crystal, symmetry, case, functional, remark, result
La2Ta2O5Se2, I4/mmm, -, ML-r²SCAN, -, plasma frequency ωp 2.7 eV
Bi4As4O11Se, P-1, -, ML-r2SCAN+D4, -, bulk elastic modulus 31 GPa
AlTlSnS (110), I-42d, -, ML-r²SCAN, -, E_vac − E_VBM 4.6 eV
"amorphous Ge–Si–P–Se (9 at.% Ge, 65 at.% Si, 18 at.% P and 8 at.% Se)", -, -, ML-r2SCAN with HSE06's shift, a learned potential made the glass; this method failed a lab check, predicted optical gap E_opt from Tauc extrapolation 1.2 eV
Hf6C5N (021), C2/m, -, ML-RPBE, -, RPBE ΔE_ads(*O) 0.0 eV
GaNi2IrRu2, P1, -, ML-r²SCAN, -, rigidity modulus 108 GPa
amorphous MgTiOx (Mg:Ti = 62:38), -, -, ML-r2SCAN+rVV10, a learned potential made the glass, Young's modulus 123 GPa
Hf3Cu4Ga2, P-62m, -, ML-r²SCAN, -, rigidity modulus 73 GPa
BaLa2O4, P-1, -, ML-r²SCAN, -, heat of formation -3.4 eV per atom
Ge6As2P6Se3, P31m, -, ML-r²SCAN, -, CBM effective mass 0.4 m_e
LaMg3Sb5Se6Te6, Cm, (201) surface, ML-r²SCAN, -, γ_surf 0.2 J m-2
Cd5Te3Se2, I-4m2, "neutral Cd vacancy (VCd), μ_Cd at the Cd-rich limit", ML-r²SCAN, -, formation enthalpy 2.8 eV
GaTaO4 (gallium tantalate), P2/c, (11-1) face, ML-r²SCAN, -, γ_surf 1.1 J m-2
Y3Dy5O12, I-43m, -, ML-r²SCAN, -, high-frequency dielectric constant 3.9
monolayer SnS/Td-WTe2 interface, -, -, ML-r2SCAN+rVV10, -, unrelaxed work of adhesion 0.3 J m-2
orthorhombic SrBi2Ta2O9(100)/orthorhombic ScAlN2(110) [wurtzite (10-10)] junction, -, -, ML-r2SCAN+rVV10, this method failed a lab check, separation work 2.2 J m-2
Sb(0001) on a Sn-terminated 211 MAX-type Zr2SnC(0001) substrate, -, -, ML-r2SCAN+rVV10, this method failed a lab check, ideal work of separation (W_sep) 0.8 J m-2
Ti4Sn14BTaO40, P-1, -, ML-r2SCANh, -, predicted band gap Eg 3.7 eV
amorphous zirconium tellurium oxide (Te/(Zr+Te) = 0.27), -, -, ML-r2SCAN+rVV10, a learned potential made the glass, mass density (ρ) 5.4 g/cm3
Ba2PtAu, P21/m, -, ML-r²SCAN, -, plasma frequency ωp 3.7 eV
LaMn2P2 (100), C2/c, -, ML-r²SCAN, -, electron work function 3.4 eV
amorphous TaYHfOx (Ta:Y:Hf = 85:12:3), -, -, ML-r2SCAN+rVV10, a learned potential made the glass, Young's modulus 94 GPa
Na2BrCl, R-3m, -, ML-r2SCAN+rVV10, -, bulk elastic modulus 26 GPa
Pd(001) on an ilmenite-type ZnTiO3(0001) substrate, -, -, ML-r2SCAN+rVV10, this method failed a lab check, ideal work of separation (W_sep) 1.3 J m-2
interface of Hg0.6875Cd0.0625Mg0.25S0.875Se0.125 with AlAs0.6875P0.0625Sb0.25 on a (110) GaAs substrate, -, -, ML-HSE06 + spin-orbit coupling, this method failed a lab check, band offset VBM(first layer) − VBM(second layer) -0.8 eV
PdGa5 on InP(001), -, -, ML-r²SCAN, -, interface energy per unit area 0.4 J m-2
Ca2NH (calcium nitride hydride), Pbca, -, ML-r2SCAN+rVV10, -, predicted band gap Eg 2.4 eV
YMgZn5, Pnma, -, ML-r²SCAN, -, plasma frequency ωp 3.6 eV
Ru3Si (112), I4/mcm, -, ML-r²SCAN, -, electron work function 4.6 eV
Mo8P5 on GaN(0001), -, -, ML-r2SCAN with HSE06 band edges, this method failed a lab check, electron Schottky barrier 1.0 eV
BiPO4 in bilayer form, -, -, ML-r2SCAN+rVV10, this method failed a lab check, interfacial work of separation 0.39 J m-2
DyY3S6, P21/m, "Dy vacancy hopping, ion charge: 3, path: the easiest", ML-HSE06 on a learned potential's paths, -, migration barrier 1.5 eV